# Properties predicted by machine learning for real and hypothetical materials (not first-principles results)

With ML-r2SCAN meta-GGA, we obtain for Na$_{4}$Ga$_{3}$Si$_{3}$O$_{12}$Cl sodalite (at 300 kelvin) a k$_{L}$ (no isotope scattering) of 4.1 W m⁻¹ K⁻¹. Calculations on cubic Ca$_{4}$TiAs$_{4}$ in P-43n (at 300 kelvin) with ML-r2SCAN meta-GGA yield a k$_{L}$ (no isotope scattering) of 2.58 W m⁻¹ K⁻¹. Calculations on hexagonal Li$_{5}$MgZnAs$_{3}$ in P6$_{3}$mc (at 300 kelvin) with ML-r2SCAN+rVV10 yield a k$_{L}$ (no isotope scattering) of 2.20 W m⁻¹ K⁻¹. Calculations on Cs9Eu2UP5O22 in No. 111 with ML-r2SCAN meta-GGA yield a direction-averaged phonon thermal conductivity of the isotopically pure crystal at 300 K from the Boltzmann transport equation with r2SCAN of 0.64 W m⁻¹ K⁻¹. With ML-r2SCAN+rVV10, we obtain for orthorhombic InAl$_{2}$N$_{3}$ in Cmc2$_{1}$ a direction-averaged phonon thermal conductivity of the isotopically pure crystal at 300 K from the Boltzmann transport equation with r2SCAN of 64 W m⁻¹ K⁻¹. With ML-r2SCAN+rVV10, we obtain for tetragonal Na$_{3}$Al$_{2}$Ga$_{3}$Te$_{6}$S$_{3}$ in I-42d (at 300 kelvin) a k$_{L}$ (no isotope scattering) of 0.64 W m⁻¹ K⁻¹. With ML-r2SCAN+rVV10, we obtain for monoclinic InBS$_{3}$ in C2/c (at 300 kelvin) a k$_{L}$ (no isotope scattering) of 2.73 W m⁻¹ K⁻¹. Calculations on Sr5Ag6Ge3Te3S18O4 in Pm (at 300 K) with ML-r2SCAN meta-GGA yield a k$_{L}$ (no isotope scattering) of 0.42 W m⁻¹ K⁻¹. Calculations on CaGa2SiN4 in I-42m (temperature: 300) with ML-r2SCAN+rVV10 yield a direction-averaged phonon thermal conductivity of the isotopically pure crystal at 300 K from the Boltzmann transport equation with r2SCAN of 27.1 W m⁻¹ K⁻¹. With ML-r2SCAN meta-GGA, we obtain for rhombohedral BaSrPF in R3m (at 300 kelvin) a k$_{L}$ (no isotope scattering) of 2.63 W m⁻¹ K⁻¹. With ML-r2SCAN meta-GGA, we obtain for triclinic SrCaLa$_{2}$O$_{5}$ in P-1 (at 300 kelvin) a k$_{L}$ (no isotope scattering) of 2.17 W m⁻¹ K⁻¹. With ML-r2SCAN meta-GGA, we obtain for Ba5TiGaC2N3 in P21/c (at 300 K) a k$_{L}$ (no isotope scattering) of 1.08 W m⁻¹ K⁻¹.